Surrogate-model predictions for possibly hypothetical materials (not first-principles results):

## Cs₂CdSn in Cmcm, (112) face
ML-DFT-r2SCAN results
surface energy: 0.21 J/m²

## Zr₇Zn₇Ni₃Sn₈H₇ in P2/m, (111) face
ML-RPBE results
DFT (RPBE) adsorption energy for S*: -1.80 eV